Formula & Space group & Method & Result \\
\hline
ZnH2 & Pnma & ML-r2SCAN + SOC & linear spin-splitting coefficient of the conduction band 0.000 eV Å \\
monoclinic Ga$_4$La$_3$Ni$_2$ & C2/m, No. 12 & ML-DFT-r2SCAN & visible transmittance T$_{vis}$ at a film thickness of 10 nm 25 % \\
orthorhombic GeRh$_3$ & Pnma, No. 62 & ML-DFT-r2SCAN & −ε′/ε″ (633 nm) 0.2 \\
tetragonal Cd$_2$Cl$_2$F$_5$K$_3$ & I4/mmm, No. 139 & ML-DFT-r2SCAN & ΔE(VB1–VB2) 0.00 eV \\